Formula & Symmetry & Functional & C66 [GPa] \\
\hline
Y7Cu2Te2 & Imm2 & ML-r²SCAN & 45.5 \\
Ti2SiO5 & Cmcm & ML-r²SCAN+U & 63.4 \\
Ca2PdAg3 & Cm & ML-r²SCAN & 21.9 \\
monoclinic In$_6$AsSe$_2$S$_3$ & C2/m, #12 & ML-r²SCAN+rVV10 & 26.4 \\
tetragonal Ga-Ni-Au compound Ga$_8$NiAu$_3$ & P4/mmm, #123 & ML-r²SCAN & 23.1 \\
orthorhombic Y$_2$Co$_2$SnSiC & Cmmm, #65 & ML-r²SCAN & 54.9 \\
Ruddlesden–Popper Li$_2$SrTa$_2$O$_7$ & Cmcm, #63 & ML-r²SCAN & 86.3 \\
Mg2As8Bi & P4/mmm & ML-r²SCAN & 22.9 \\
orthorhombic Ca$_5$Sb$_4$ (calcium antimonide) & Cmce, #64 & ML-r²SCAN+rVV10 & 22.9 \\
tetragonal Mg-V-Ga compound MgV$_2$Ga$_4$ & I4/mmm, #139 & ML-r²SCAN & 94.9 \\
orthorhombic Hg$_2$Sc$_2$S$_5$ (mercury scandium sulfide) & Ima2, #46 & ML-r²SCAN & 20.6 \\
orthorhombic Ca$_3$Co$_2$Ge$_3$ (calcium cobalt germanide) & Cmcm, #63 & ML-r²SCAN & 41.9 \\
tetragonal SrNiBN & P4/nmm, #129 & ML-r²SCAN & 99.6 \\
tetragonal Mg-Ga-Ti compound Mg$_2$GaTi & P4mm, #99 & ML-r²SCAN & 46.4 \\
orthorhombic Cr$_3$ZrO (chromium zirconium oxide) & Cmcm, #63 & ML-r²SCAN & 87.0 \\
monoclinic Ti-V-Mo compound Ti$_5$V$_2$Mo$_2$ & C2/m, #12 & ML-r²SCAN & 49.4 \\
orthorhombic C$_{18}$H$_{10}$N$_2$SSe & Pmn2$_1$, #31 & ML-r²SCAN & 6.2 \\
tetragonal Cu-Ni-Pt compound Cu$_3$Ni$_{11}$Pt$_4$ & I4/mmm, #139 & ML-r²SCAN & 100.3 \\
triclinic ScCF$_3$ & P-1, #2 & ML-r²SCAN+U+rVV10 & 21.0 \\
tetragonal SrCe$_4$Cu$_2$N$_4$ (strontium cerium copper nitride) & P4/ncc, #130 & ML-r²SCAN & 51.1 \\
Cu3GeS4 & Pmn21 & ML-r²SCAN & 32.6 \\
orthorhombic Ta$_2$Ni$_2$Sn$_6$Pt$_9$Rh$_3$ & Pmmm, #47 & ML-r²SCAN & 78.2 \\
monoclinic Zr$_2$Co$_2$GeSiC & Cm, #8 & ML-r²SCAN & 114.5 \\
Ga1 Ge1 Tb2 Ti1 & P4/nmm & ML-r²SCAN & 72.9 \\